Predictions of a model fitted to DFT for possibly hypothetical materials.

compound & symmetry & method & average electron effective mass [m₀] \\
\hline
Mo$_{10}$H$_{8}$Cl$_{3}$N$_{3}$OS & #2 & ML-r²SCAN+rVV10 & 4.5 \\
CaO$_{2}$ & #187 & ML-DFT-r2SCAN & 0.93 \\
ordered CsI$_{0.25}$Br$_{0.75}$ & #65 & ML-r²SCAN+rVV10 & 0.39 \\
Li$_{5}$BiPO$_{5}$F$_{3}$ & #6 & ML-DFT-r2SCAN & 1.14 \\
PtSi$_{2}$As$_{4}$ & #146 & ML-DFT-r2SCAN & 0.33 \\
Mn$_{2}$HfSe$_{4}$ & #65 & ML-DFT-r2SCAN & 0.54 \\
C$_{12}$H$_{19}$Br$_{2}$N$_{3}$OPd & #2 & ML-r²SCAN+rVV10 & 9.0 \\
NaBaO(OH) & #4 & ML-r²SCAN+rVV10 & 0.51 \\
YAgAsBr & P-3m1 & ML-r²SCAN+rVV10 & 0.47 \\
InGa2Se4 & P4/nnc & ML-r²SCAN+rVV10 & 0.52 \\
Na$_{2}$YPu$_{3}$Cu$_{2}$S$_{8}$ & #65 & ML-HSE06 with spin-orbit coupling where it matters, over all directions & 6.0 \\
Er$_{2}$MgAl$_{2}$Te$_{2}$O$_{12}$ & #3 & ML-DFT-r2SCAN & 1.60 \\
Tb$_{2}$O$_{2}$S & #164 & ML-DFT-r2SCAN & 0.66 \\
GaVO$_{4}$ & #82 & ML-r²SCAN+rVV10 & 2.8 \\
Sr$_{2}$Er$_{3}$Cl$_{4}$F$_{6}$ & #58 & ML-r²SCAN+rVV10 & 1.06 \\
LaY$_{2}$Se$_{2}$SI$_{3}$ & #12 & ML-r²SCAN+rVV10 & 1.18 \\
Cs$_{3}$Mg$_{2}$NpGe$_{2}$Se$_{11}$ & #1 & ML-r²SCAN+rVV10 & 12.0 \\
Na2Zn2O3 & P43212 & ML-DFT-r2SCAN & 0.32 \\
HBr & #141 & ML-r²SCAN+rVV10 & 0.44 \\
La$_{2}$(SeO$_{4}$)$_{3}$ & #15 & ML-DFT-r2SCAN & 1.04 \\
NaCaLaH$_{6}$ & #143 & ML-DFT-r2SCAN & 1.19 \\
Na2Cu3Ge4O12 & P-1 & ML-DFT-r2SCAN & 6.3 \\
ScBi$_{3}$S$_{6}$ & #146 & ML-DFT-r2SCAN & 0.92 \\
Ba2Ti6Nb2Ag3BiO22 & Pm & ML-DFT-r2SCAN & 1.47 \\